Estimated by a model fitted to DFT

* hexagonal La2O3 (P-3m1), Lu on La's site next to a vacancy of O: ML-predicted HSE06 binding energy Eb for Lu_La^{0} + Vac_O^{2+} -> (Lu_La–Vac_O)^{2+} (positive if bound) 0.33 eV
* c-boron monoarsenide, defect pair of a boron vacancy defect and a chlorine interstitial: ML-predicted HSE06 binding energy Eb for Vac_B^{-} + Cl_i^{+} -> (Vac_B–Cl_i)^{0} (positive if bound) 2.75 eV